crystal, method, remark, Schottky barrier Φn [eV]
La5Si3 on AlGaN2(000-1), ML-r2SCAN with HSE06 band edges, this method failed a lab check, 2.10
Ru2B3 contact on AlN(000-1), ML-r2SCAN with HSE06 band edges, this method failed a lab check, 2.10
"Ti3Au contact on Si(100), with Li segregated at the interface", ML-r2SCAN with HSE06 band edges, this method failed a lab check, 0.27
Ir contact on N-terminated diamond(100), ML-r2SCAN with HSE06 band edges, this method failed a lab check, 3.21
TiIr contact on c-BN(001), ML-r2SCAN with HSE06 band edges, this method failed a lab check, 3.36
YB2 contact on Si(100), ML-r2SCAN with HSE06 band edges, this method failed a lab check, 0.36
LaGa2 contact on AlGaAs2(110), ML-r2SCAN with HSE06 band edges, this method failed a lab check, 0.82
TaPd3 contact on Si(100), ML-r2SCAN with HSE06 band edges, this method failed a lab check, 0.57
WB2 contact on ZnS(110), ML-r2SCAN with HSE06 band edges, this method failed a lab check, 1.30
V3Pd contact on H-terminated diamond(110), ML-r2SCAN with HSE06 band edges, this method failed a lab check, 4.77
ZrW2 contact on BeTe(110), ML-r2SCAN with HSE06 band edges, this method failed a lab check, 1.34
Mo3Ge contact on 4H-SiC(000-1), ML-r2SCAN with HSE06 band edges, this method failed a lab check, 1.45
Y5Ge3 contact on AlAs(110), ML-r2SCAN with HSE06 band edges, this method failed a lab check, 0.55
Sc3CoC4 contact on ZnS(001), ML-r2SCAN with HSE06 band edges, this method failed a lab check, 0.77
InBi contact on GaSb(100), ML-r2SCAN with HSE06 band edges, this method failed a lab check, 0.47
VRh3 contact on GaAs(100), ML-r2SCAN with HSE06 band edges, this method failed a lab check, 0.66